Estimates from a network trained on simulations for materials that may not exist

Formula; Space group; Method; Predicted Eg [eV]
triclinic Gd2SnMoO6; P-1, #2; ML-HSE06; 1.69
triclinic Cr2Ti3Sn(VO4)6; P1, #1; ML-HSE06; 1.62
monoclinic NaSbP2S6; P21/c, #14; ML-HSE06; 2.97
tetragonal NaLiCa4P2O2; I4/mmm, #139; ML-G0W0 with spin-orbit coupling; 2.52
orthorhombic SbAuSe; Pca21, #29; ML-HSE06; 0.67
monoclinic Ag2Se3Y; Cc, #9; ML-HSE06; 0.00
BiCd2O2(AsO4); Cmc21; ML-HSE06; 3.71
orthorhombic LaBiO2Se; Cmcm, #63; ML-HSE06; 2.87
AgYO2; Imm2; ML-HSE06; 2.52
C6H6Cl3In; P21/m; ML-HSE06; 4.85
Mg11Zn24SnO36; Fmm2; ML-HSE06; 1.44
monoclinic CsAgThSe3; P21/m, #11; an ML model of an optimally tuned hybrid with spin-orbit coupling; 2.84